Neural-network predictions:

At the ML-r2SCAN level, an amorphous SiO₂–HfO₂ dielectric stack incorporating a layer of Lu–Mg–O with cation fractions of 50% Lu and 50% Mg (remark: a learned potential made the glass; this method failed a lab check; the HfO2 is largely crystalline) shows a Vth change of -0.29 V.
According to ML-r2SCAN, an amorphous SiO₂–HfO₂ dielectric stack incorporating a layer of U–Pb–O with cation fractions of 75% U and 25% Pb (remark: a learned potential made the glass; this method failed a lab check; the HfO2 is largely crystalline) has a Vth change of -0.34 V.
At the ML-r2SCAN level, amorphous SiO₂/HfO₂ with a dipole layer of P oxide (3.6×10¹⁴ cations/cm²) (remark: a learned potential made the glass; this method failed a lab check; the HfO2 is largely crystalline) shows a Vth change of -0.48 V.
According to ML-r2SCAN, an amorphous SiO₂–HfO₂ dielectric stack incorporating a layer of Pb–Ge–O with cation fractions of 75% Pb and 25% Ge (remark: a learned potential made the glass; this method failed a lab check; the HfO2 is largely crystalline) has a Vth change of -0.79 V.
According to ML-r2SCAN, an amorphous SiO₂–HfO₂ dielectric stack incorporating a layer of Ac–Tm–O with cation fractions of 50% Ac and 50% Tm (remark: a learned potential made the glass; this method failed a lab check; the HfO2 is largely crystalline) has a Vth change of -0.43 V.
At the ML-r2SCAN level, amorphous SiO2/HfO2 with an oxide layer of 50% Be and 50% Ti (remark: a learned potential made the glass; this method failed a lab check; the HfO2 is largely crystalline) shows a Vth change of 0.03 V.
According to ML-r2SCAN, an amorphous SiO₂–HfO₂ dielectric stack incorporating a layer of Be–Mg–O with cation fractions of 75% Be and 25% Mg (remark: a learned potential made the glass; this method failed a lab check; the HfO2 is largely crystalline) has a Vth change of -0.03 V.
According to ML-r2SCAN, an amorphous SiO₂–HfO₂ dielectric stack incorporating a layer of Be–Nb–O with cation fractions of 50% Be and 50% Nb (remark: a learned potential made the glass; this method failed a lab check; the HfO2 is largely crystalline) has a Vth change of -0.03 V.